Estimates for ideal, clean interfaces

Task: estimate the ML-predicted r2SCAN+rVV10 result for I4/mmm In(101) on I4/mmm Tb2O2Te(101) (remark: this method failed a lab check: work of separation).
Answer: work of separation W_sep 0.77 J m⁻²

Q: What does ML-predicted r2SCAN+rVV10 give for an orthorhombic Ti3B4 (001)/tetragonal WB (112) stack?
A: The work of separation W_sep is 4.68 J m⁻².

Task: estimate the ML-predicted r2SCAN+rVV10 result for a cubic NaCl (110)/rhombohedral BiAlO3 (11-20) stack.
Answer: work of separation W_sep 1 J m⁻²

Q: What does ML-predicted r2SCAN+rVV10 give for a body-centered tetragonal In (110)/tetragonal Co2B (110) stack?
A: The work of separation W_sep is 3.21 J m⁻².

Task: estimate the ML-predicted r2SCAN+rVV10 result for a fcc Ni (110)/tetragonal GeO2 (100) stack (remark: this method failed a lab check: work of separation).
Answer: work of separation W_sep 1.39 J m⁻²

Task: estimate the ML-predicted r2SCAN+rVV10 result for P4/mmm Sr2Nb5O9(001) on P63/mmc BaAgP(10-10) (remark: this method failed a lab check: work of separation).
Answer: work of separation W_sep 0.74 J m⁻²

Task: estimate the ML-predicted r2SCAN+rVV10 result for R-3m Ti5Al2C3(0001) on Pnma BiCuS2(001) (remark: this method failed a lab check: work of separation).
Answer: work of separation W_sep 3.47 J m⁻²

Q: What does ML-predicted r2SCAN+rVV10 give for Pnma LaAsTe(001) on P63/mmc Li3P(10-10)?
A: The work of separation W_sep is 1.36 J m⁻².

Q: What does ML-predicted r2SCAN+rVV10 give for a tetragonal HfO2 (101)/hexagonal InN (0001)A stack?
A: The work of separation W_sep is 1.88 J m⁻².

Q: What does ML-predicted r2SCAN+rVV10 give for a cubic CoAl (110)/tetragonal LaCuOSe (102) stack (remark: this method failed a lab check: work of separation)?
A: The work of separation W_sep is 1.28 J m⁻².

Task: estimate the ML-predicted r2SCAN+rVV10 result for C2/m NbTe2(20-1) on R-3 SbI3(0001) (remark: this method failed a lab check: work of separation).
Answer: work of separation W_sep 0.23 J m⁻²

Task: estimate the ML-predicted r2SCAN+rVV10 result for a B2 VTc (111)/hexagonal Cr2AlC (0001) stack.
Answer: work of separation W_sep 5 J m⁻²

Q: What does ML-predicted r2SCAN+rVV10 give for Pm-3m LaPd3(111) on P-3m1 HfTe2(0001)?
A: The work of separation W_sep is 1.14 J m⁻².

Task: estimate the ML-predicted r2SCAN+rVV10 result for the Pt (111)/V-terminated V3Si (001) interface (remark: this method has passed no lab check, and failed one on pairs that react).
Answer: work of separation W_sep 5.05 J m⁻²

Q: What does ML-predicted r2SCAN+rVV10 give for a cubic Ge (100)/tetragonal AgLaOS (001) stack?
A: The work of separation W_sep is 2 J m⁻².

Q: What does ML-predicted r2SCAN+rVV10 give for an orthorhombic SnS (100)/β-KBiS2 (11-20) stack?
A: The work of separation W_sep is 0.36 J m⁻².

Task: estimate the ML-predicted r2SCAN+rVV10 result for P4/mcc NbTe4(110) on Pbcn W2C(101).
Answer: work of separation W_sep 2.43 J m⁻²

Q: What does ML-predicted r2SCAN+rVV10 give for a hexagonal MoS2 (0001)/tetragonal Ba2HfS4 (110) stack?
A: The work of separation W_sep is 0.22 J m⁻².

Q: What does ML-predicted r2SCAN+rVV10 give for a tetragonal TiAl (001)/orthorhombic ZrPtGe (001) stack?
A: The work of separation W_sep is 4.37 J m⁻².

Q: What does ML-predicted r2SCAN+rVV10 give for P63/mmc Nb4AlC3(0001) on Ccce AuSn4(001)?
A: The work of separation W_sep is 3.02 J m⁻².

Q: What does ML-predicted r2SCAN+rVV10 give for the Cu3Au (111)/ZnF2 (100) interface (remark: this method has passed no lab check, and failed one on pairs that react)?
A: The work of separation W_sep is 0.6 J m⁻².

Task: estimate the ML-predicted r2SCAN+rVV10 result for an antifluorite K2Te (110)/rhombohedral Sr2NBr (10-14) stack.
Answer: work of separation W_sep 0.37 J m⁻²

Q: What does ML-predicted r2SCAN+rVV10 give for a cubic MgPd (100)/cubic AgCl (110) stack (remark: this method failed a lab check: work of separation)?
A: The work of separation W_sep is 1.76 J m⁻².

Task: estimate the ML-predicted r2SCAN+rVV10 result for an orthorhombic Zn2SnO4 (100) [spinel (110)]/hexagonal NaO (10-10) stack.
Answer: work of separation W_sep 1.67 J m⁻²